Approximate values from a learned model for materials that may not exist (not simulated directly).

- amorphous Si0.58Nb0.38Al0.04Ox: ML-r2SCAN+rVV10 (remark: a learned potential made the glass) density 2.98 g cm⁻³